Machine-learning estimates, not calculations

1. Im-3m W(110) on Cmcm ScGe(010): ML-r2SCAN+rVV10 work of separation W<sub>sep</sub> 3.18 J/m²
2. I4/mmm MoSi2(101) on Immm Sr2PdO3(101): ML-r2SCAN+rVV10 (remark: this method failed a lab check: work of separation) work of separation W<sub>sep</sub> 0.93 J/m²
3. tetragonal Pd<sub>4</sub>Se(001) grown on body-centered cubic Ta(110): ML-r2SCAN+rVV10 work of separation W<sub>sep</sub> 4.78 J/m²
4. Im-3m Nb(100) on Fm-3m ScB12(100): ML-r2SCAN+rVV10 work of separation W<sub>sep</sub> 5.14 J/m²